Machine-learning estimates, not calculations

According to ML-r2SCAN+rVV10, orthorhombic VB(111) on top of orthorhombic CoGe<sub>2</sub>(110) has a W<sub>sep</sub> of 3.8 J/m².

At the ML-r2SCAN+rVV10 level, hexagonal LiPd(0001) on top of hexagonal Zr(0001) shows a W<sub>sep</sub> of 4.2 J/m².

At the ML-r2SCAN+rVV10 level, hexagonal Ru(10-10) on top of TaN(10-10) [P-62m] shows a W<sub>sep</sub> of 4.6 J/m².

According to ML-r2SCAN+rVV10, cubic BaO(100) on top of hexagonal PbI<sub>2</sub>(0001) [4H polytype] has a W<sub>sep</sub> of 0.2 J/m².